Machine-learning estimates, not calculations

| Crystal | Functional | Remark | Result |
|---|---|---|---|
| hexagonal Ho(0001) on tetragonal ZrO₂(001) | surrogate r2SCAN+rVV10 | this method failed a lab check: work of separation | interface separation energy 2.22 J/m^2 |
| tetragonal NbPd₃(001) on hexagonal La(0001) | surrogate r2SCAN+rVV10 | - | interface separation energy 3.04 J/m^2 |
| Fm-3m LuS(100) on C2/m Ga2O3(100) | surrogate r2SCAN+rVV10 | this method failed a lab check: work of separation | interface separation energy 0.89 J/m^2 |
| cubic ZnS(110) on cubic CsBr(110) | surrogate r2SCAN+rVV10 | - | interface separation energy 0.29 J/m^2 |
| cubic Ag(111) on tetragonal Ba₂SnO₄(001) | surrogate r2SCAN+rVV10 | this method failed a lab check: work of separation | interface separation energy 0.56 J/m^2 |
| tetragonal Ba₂Nb₅O₉(001) on hexagonal Os(101̄0) | surrogate r2SCAN+rVV10 | - | interface separation energy 2.61 J/m^2 |
| orthorhombic Mo₂C(010) on orthorhombic YGe(010) | surrogate r2SCAN+rVV10 | - | interface separation energy 3.13 J/m^2 |
| cubic Au(111) on cubic PdAs₂(111) | surrogate r2SCAN+rVV10 | - | interface separation energy 1.88 J/m^2 |
| orthorhombic CaAg(010) on cubic MgAu(110) | surrogate r2SCAN+rVV10 | - | interface separation energy 1.53 J/m^2 |
| cubic Yb(100) on rhombohedral MoB₂(101̄4) | surrogate r2SCAN+rVV10 | - | interface separation energy 2.56 J/m^2 |
| orthorhombic SrNbO₃(010) on cubic Cu₃TaS₄(100) | surrogate r2SCAN+rVV10 | this method failed a lab check: work of separation | interface separation energy 1.64 J/m^2 |
| cubic YPt₃(110) on hexagonal Co(101̄0) | surrogate r2SCAN+rVV10 | - | interface separation energy 4.24 J/m^2 |
| Fd-3m LaPt2(110) on Cmcm Sr2Ta2O7(010) | surrogate r2SCAN+rVV10 | this method failed a lab check: work of separation | interface separation energy 1.38 J/m^2 |
| monoclinic HfTe₃(001) on orthorhombic Bi₂Al₄O₉(100) | surrogate r2SCAN+rVV10 | this method failed a lab check: work of separation | interface separation energy 0.25 J/m^2 |
| Fd-3m LaRh2(110) on Pnma NdGaO3(100) | surrogate r2SCAN+rVV10 | this method failed a lab check: work of separation | interface separation energy 2.23 J/m^2 |
| cubic TbMg(110) on cubic Cu₃Au(111) | surrogate r2SCAN+rVV10 | - | interface separation energy 2.77 J/m^2 |
| Li(110) in contact with rock salt-structured NbN(001) | surrogate r2SCAN+rVV10 | this method has passed no lab check, and failed one on pairs that react | work of interfacial separation per unit area 1.68 J/m^2 |
| cubic YNiBi(110) on tetragonal Sr₂TiO₄(001) | surrogate r2SCAN+rVV10 | - | interface separation energy 0.99 J/m^2 |
| Ag(111) in contact with Ga₂O₃(0001) (corundum type) | surrogate r2SCAN+rVV10 | this method failed a lab check: a work of adhesion's change between two substrates | work of interfacial separation per unit area 1 J/m^2 |
| cubic Mo₃Ga(100) on tetragonal YSi₂(001) | surrogate r2SCAN+rVV10 | - | interface separation energy 3.64 J/m^2 |
| Os(0001) in contact with TiSi-ended Mn5Si3-structured Ti₅Si₃(101̄1) | surrogate r2SCAN+rVV10 | this method has passed no lab check, and failed one on pairs that react | work of interfacial separation per unit area 4.23 J/m^2 |
| cubic NdSe(100) on hexagonal Y₅Si₃(101̄0) | surrogate r2SCAN+rVV10 | - | interface separation energy 1.55 J/m^2 |
| Ti(0001) in contact with andalusite-structured Al₂SiO₅(001) | surrogate r2SCAN+rVV10 | this method failed a lab check: a work of adhesion's change between two substrates | work of interfacial separation per unit area 2.17 J/m^2 |
| rhombohedral CuRhO₂(101̄4) on cubic Ca₃PN(110) | surrogate r2SCAN+rVV10 | - | interface separation energy 2.05 J/m^2 |